Output of a DFT surrogate for possibly hypothetical materials (not calculations):

At the ML-DFT-r2SCAN level, crystalline AuPt on a-ZrO2 (remark: a learned potential made the glass; this method failed a lab check) shows an effective work function of 5.17 eV.
According to ML-r2SCAN+rVV10, NaTlFeBiTeSe3 [R3m] has a hole effective mass mp* of 0.74 m_0.
According to ML-DFT-r2SCAN, the MoAl2 (102) surface [#62] has a DFT-r2SCAN adsorption energy of atomic nitrogen of -1.42 eV.
At the ML-r2SCAN with HSE06 band edges level, Zr2Pd on CdS(0001) (remark: this method failed a lab check) shows an Ec − EF at the interface of -0.31 eV.
According to ML-DFT-r2SCAN, HfNiZnGa [#216] has a free-carrier plasma frequency of 5.43 eV.
At the ML-DFT-r2SCAN level, amorphous Ni71Hf24Si5 (remark: a learned potential made the glass) shows a mass density ρm of 11.05 g/cm³.
At the ML model of a dielectric-dependent hybrid + SOC level, β-Al1.5In0.5O3/β-AlIn0.25Ga0.75O3 on β-Ga2O3(001) (remark: this method failed a lab check) shows a valence-band edge of the first layer above that of the second layer of -0.13 eV.
According to ML-r2SCAN+rVV10, P42/nmc Nb4O5(100) deposited on Pm-3m SrTiO3(100) (remark: this method failed a lab check) has an interface separation energy of 2.90 J/m2.
At the ML-DFT-r2SCAN level, amorphous Ga50Zn43In7 oxide (remark: a learned potential made the glass) shows a static relative permittivity of 12.2.
At the ML-DFT-r2SCAN level, the Zr3PtN (010) surface [#63] shows a WF of 4.03 eV.
According to ML-r2SCAN+rVV10 with HSE06 band edges, Fm-3m YN(100) on R-3m Sb2Te3(0001) has a valence-band edge of the film above that of the substrate of 0.14 eV.
According to ML-HSE06 on a learned potential's paths, Ba vacancy migration in BaCrPb5O10 [#4] (ion charge: 2, path: the easiest) has an Em of 1.63 eV.
At the ML-r2SCAN with HSE06 band edges level, N on O's site in SrSc2O4 [Pnma] (remark: further charges may be stable) shows an ε(0/−1) − Ev of 1.93 eV.
At the ML-DFT-HSE06 level, YRuOsBi [F-43m] shows an estimated VBM–CBM gap of 0.00 eV.
According to ML-DFT-HSE06, Sr3MgAl8Te16 [P-1] has an estimated VBM–CBM gap of 2.44 eV.
According to ML-DFT-r2SCAN, Cu6TiGe [Pmm2] has a free-carrier plasma frequency of 3.94 eV.
According to ML-DFT-r2SCAN, Eu3Ti3Sb9As10N5 [#186] has a formation energy per atom of -0.57 eV/atom.
At the ML-DFT-r2SCAN level, a neutral vacancy on the In sublattice in PtIn3 [#63] (In-rich limit) shows an energy of formation of 0.68 eV.
According to ML-DFT-HSE06, the Na2CaGeO4 (101) surface [#121] (from the bulk band edges) has a valence band maximum below the vacuum level of 5.28 eV.
According to ML-DFT-r2SCAN, amorphous SiO2/HfO2 with a mixed-oxide dipole layer (75% Na, 25% Yb) (remark: a learned potential made the glass; this method failed a lab check; the HfO2 is largely crystalline) has a ΔVt of -1.336 V.
According to ML-DFT-HSE06, BaU2Tl3Cu3AgTe10 [#12] has an estimated VBM–CBM gap of 0.40 eV.
At the ML-r2SCAN+rVV10 with HSE06 band edges level, 1L-MoSSe (S side down) in contact with Ir(110) (remark: this method failed a lab check) shows an Ec − EF at the interface of 0.74 eV.
According to ML-DFT-HSE06, Sr4V4CuCO13 [#88] has a high-frequency dielectric constant of 3.86.
At the ML-r2SCAN+rVV10 with HSE06 band edges level, Au(111) on rock salt-type SrO(110) shows an Ec − EF at the interface of 2.49 eV.
According to ML-DFT-HSE06, GdAgSiO5 [#62] has an estimated VBM–CBM gap of 2.14 eV.
At the ML-DFT-r2SCAN level, the La4Rh3/4H-SiC(0001) interface shows an interfacial energy γ of 1.36 J/m2.
At the ML-r2SCAN+U level, LiCu4Ta3O12 [#2] shows an incompressibility of 159 GPa.
According to ML-DFT-r2SCAN, Ti4Fe2Ga3C3 [#15] has a free-carrier plasma frequency of 2.13 eV.
At the ML-r2SCAN+rVV10 level, melt-quenched amorphous Si0.41Zr0.32La0.27Ox (remark: a learned potential made the glass) shows a modulus of elasticity in tension of 88 GPa.
According to ML-r2SCAN+rVV10, InTeS [#63] has a G of 15.7 GPa.
According to ML-DFT-r2SCAN, the ScTi4N5 (116) surface [#71] has a WF of 2.55 eV.
According to ML-DFT-r2SCAN, the (130) surface of La4TaN5 [I4] has a WF of 1.98 eV.